Machine-learning estimates, not calculations

{"formula": "hexagonal NiAs(10-11)/hexagonal PtSn(10-11) stack", "xc": "ML-r2SCAN+rVV10", "work of separation [J/m²]": 2.19}
{"formula": "tetragonal MgF2(100)/cubic Cs2GeF6(110) stack", "xc": "ML-r2SCAN+rVV10", "work of separation [J/m²]": 0.55}
{"formula": "orthorhombic Y4C5(100)/fcc Pd(111) stack", "xc": "ML-r2SCAN+rVV10", "work of separation [J/m²]": 2.76}
{"formula": "fcc Au(111)/hexagonal Co(10-10) stack", "xc": "ML-r2SCAN+rVV10", "work of separation [J/m²]": 3.08}
{"formula": "orthorhombic Ag2SiO3(001)/trirutile MgSb2O6(001) stack", "xc": "ML-r2SCAN+rVV10", "work of separation [J/m²]": 1.46}
{"formula": "fcc Pb(111)/hexagonal Ti5Si3(0001) stack", "xc": "ML-r2SCAN+rVV10", "work of separation [J/m²]": 2.01}
{"formula": "L21 Co2FeAl(100)/cubic LuMg(100) stack", "xc": "ML-r2SCAN+rVV10", "work of separation [J/m²]": 3.75}
{"formula": "CuPd(110) deposited on HfO2(100) (polar orthorhombic hafnia structure)", "xc": "ML-r2SCAN+rVV10", "remark": "this method failed a lab check: a work of adhesion's change between two substrates", "work of separation [J/m²]": 1.27}
{"formula": "AgMg(110) deposited on Sr2TiO4(001) (K2NiF4 type)", "xc": "ML-r2SCAN+rVV10", "remark": "this method failed a lab check: a work of adhesion's change between two substrates", "work of separation [J/m²]": 0.95}
{"formula": "rhombohedral RbTbSe2(10-14)/cubic CeO2(111) stack", "xc": "ML-r2SCAN+rVV10", "work of separation [J/m²]": 0.62}
{"formula": "P-3m1 CaMg2As2(0001) on P3121 GeO2(10-10)", "xc": "ML-r2SCAN+rVV10", "work of separation [J/m²]": 2.16}
{"formula": "monoclinic CoGe(100)/rhombohedral Bi4Se3(0001) stack", "xc": "ML-r2SCAN+rVV10", "work of separation [J/m²]": 0.87}
{"formula": "tetragonal WSi2(001)/cubic RuSi(100) stack", "xc": "ML-r2SCAN+rVV10", "remark": "this method failed a lab check: work of separation", "work of separation [J/m²]": 4.42}
{"formula": "hexagonal V2AlC(10-10)/cubic Xe(111) stack", "xc": "ML-r2SCAN+rVV10", "remark": "this method failed a lab check: work of separation", "work of separation [J/m²]": 0.15}
{"formula": "trigonal Ag2F(01-11)/hexagonal Zr(0001) stack", "xc": "ML-r2SCAN+rVV10", "work of separation [J/m²]": 3.72}
{"formula": "R-3m PdCoO2(01-12) on P63/mmc MoTe2(0001)", "xc": "ML-r2SCAN+rVV10", "remark": "this method failed a lab check: work of separation", "work of separation [J/m²]": 0.69}
{"formula": "tetragonal MgF2(100)/half-Heusler LiZnN(100) stack", "xc": "ML-r2SCAN+rVV10", "work of separation [J/m²]": 0.48}
{"formula": "AlB2-type ThNi2(10-11)/cubic MgSe(100) stack", "xc": "ML-r2SCAN+rVV10", "remark": "this method failed a lab check: work of separation", "work of separation [J/m²]": 1.22}
{"formula": "β-W(100)/cubic Mo3Ge(100) stack", "xc": "ML-r2SCAN+rVV10", "work of separation [J/m²]": 6.42}
{"formula": "monoclinic Ni3Sn4(001)/marcasite-type NiSb2(110) stack", "xc": "ML-r2SCAN+rVV10", "work of separation [J/m²]": 1.8}
{"formula": "hexagonal TiSe(10-10)/TiSi2(010) [Cmcm] stack", "xc": "ML-r2SCAN+rVV10", "work of separation [J/m²]": 3.28}
{"formula": "cubic HfN(100)/SiO2(001) [P4_12_12] stack", "xc": "ML-r2SCAN+rVV10", "remark": "this method failed a lab check: work of separation", "work of separation [J/m²]": 2.17}
{"formula": "Ca(111) on NbC(001) (rock salt structure)", "xc": "ML-r2SCAN+rVV10", "remark": "this method has passed no lab check, and failed one on pairs that react", "work of separation [J/m²]": 1.88}
{"formula": "pyrite-type PdSb2(110)/cubic CoSi2(111) stack", "xc": "ML-r2SCAN+rVV10", "work of separation [J/m²]": 1.92}